A fitted model's guesses

ML-r²SCAN run on intermetallic ScTi2Sr2 in R-3m, No. 166, neutral Sr-site vacancy (VSr) finished: change in net spin moment caused by a single vacancy = 0.016 μB
ML-r2SCAN+rVV10 run on LaAuSb2 in Pmn21, neutral La vacancy finished: change in net spin moment caused by a single vacancy = -0.005 μB